Estimates from a network trained on simulations for real and hypothetical materials.

When Zr and Sc on each other's sites in Sc2ZrO5 (space group Cmc21) (charge: 0) is calculated with ML-r2SCAN, the formation energy of a pair of neighbouring anti-site defects is 0.18 eV.
When the LaAlO3(01-12) (R-3c)/Sr3V2O8(0001) (R-3m) heterointerface is calculated with ML-r2SCAN+rVV10 with HSE06 band edges, the VBM of LaAlO3 relative to Sr3V2O8 is 1.57 eV.
We ran ML-HSE06 on the (212) surface of NaSrMnSi2O7 (space group P-1) (from the bulk band edges) and found that its ionisation energy is 6.84 eV.
When the MnO (20-1) surface (space group C2/m, #12) is calculated with ML-r2SCAN, the adsorption energy of CO calculated with the r²SCAN functional is -0.44 eV.